Surrogate-model predictions

When a Ti–W defect pair (Ti<sub>Ga</sub>–W<sub>Ga</sub>) in zinc blende GaSb (F-43m) is calculated with surrogate DFT-HSE06, the binding energy (positive if they attract) (Fermi level at the conduction band's bottom) is 0.33 eV.
We ran ML-estimated DFT-r2SCAN on diffusion of the Re<sub>C</sub>-V<sub>C</sub> complex in SiC (P6<sub>3</sub>mc) (4H, q=+2) and found that its migration barrier is 5.21 eV.
We ran estimated DFT-HSE06 on a C–H defect pair (C<sub>O</sub>–H<sub>i</sub>) in HfSiO<sub>4</sub> (I4<sub>1</sub>/amd) and found that its binding energy (positive if they attract) (C_O(-2) + H_i(+1) → C_O–H_i(-1)) is 3.43 eV.
When Sc on Ti's site next to Ta on Ti's site in anatase TiO2 (I41/amd) is calculated with estimated DFT-HSE06, the binding energy (positive if they attract) (between neutral defects) is 2.91 eV.
We ran estimated DFT-HSE06 on a B–Cl defect pair (B<sub>W</sub>–Cl<sub>S</sub>) in 2H-WS<sub>2</sub> and found that its binding energy (positive if they attract) (B_W(-2) + Cl_S(+1) → B_W–Cl_S(-1)) is 1.72 eV.
When P on a lattice site adjacent to vanadium on a lattice site in diamond (C) is calculated with ML-predicted DFT-HSE06, the binding energy (positive if they attract) (P_C(+1) + vanadium_C(+1) → P_C–vanadium_C(+2)) is -2 eV.
When a P–Te defect pair (P<sub>O</sub>–Te<sub>O</sub>) in quartz (SiO<sub>2</sub>) (P3<sub>2</sub>21) is calculated with ML-predicted DFT-HSE06 (remark: shallow levels aren't counted), the transition level above valence band (+2/+1) is 1.54 eV.
When a complex of a substitutional Br impurity at the As site and a substitutional S impurity at the As site in CuAu-I ordered GaInAs2 (P-4m2) (chemically ordered alloy) is calculated with ML-predicted DFT-HSE06 (remark: shallow levels aren't counted), the transition level above valence band (+3/+1) is 0.48 eV.
When a Mo–vacancy defect pair (Mo<sub>In</sub>–V<sub>O</sub>) in bixbyite In<sub>2</sub>O<sub>3</sub> (Ia-3) is calculated with estimated DFT-HSE06, the binding energy (positive if they attract) (Mo_In(+1) + v_O(+1) → Mo_In–v_O(+2)) is -0.07 eV.
When an Ag–Cu defect pair (Ag<sub>Si</sub>–Cu<sub>i</sub>) in diamond cubic Si (Fd-3m) is calculated with ML-estimated DFT-HSE06, the binding energy (positive if they attract) (between neutral defects) is 1.23 eV.
We ran estimated DFT-HSE06 on a F–Mn defect pair (F<sub>i</sub>–Mn<sub>i</sub>) in wurtzite GaN (remark: shallow levels aren't counted) and found that its transition level above valence band (+1/0) is 2.09 eV.
We ran surrogate DFT-HSE06 on a F–Li defect pair (F<sub>O</sub>–Li<sub>i</sub>) in β-Ga<sub>2</sub>O<sub>3</sub> and found that its binding energy (positive if they attract) (F_O(+1) + Li_i(+1) → F_O–Li_i(+2)) is -0.39 eV.
We ran ML-predicted DFT-HSE06 on Li at the Cu position adjacent to interstitial vanadium in cuprite (Cu<sub>2</sub>O) and found that its binding energy (positive if they attract) (Li_Cu(0) + vanadium_i(0) → Li_Cu–vanadium_i(0)) is 0.29 eV.
We ran ML-predicted DFT-HSE06 on Ta migration by the interstitial mechanism in GaP (F-43m) (zinc-blende, charge 0) and found that its migration barrier is 1.67 eV.
When diffusion of the Sb<sub>B</sub>-V<sub>B</sub> complex in BAs (F-43m) (zinc-blende, q=+1) is calculated with estimated DFT-r2SCAN, the migration barrier is 4.25 eV.
When a La–Be defect pair (La<sub>Zn</sub>–Be<sub>i</sub>) in wurtzite ZnO is calculated with ML-DFT-HSE06 (remark: shallow levels aren't counted), the transition level below conduction band (+3/+1) is 0.26 eV.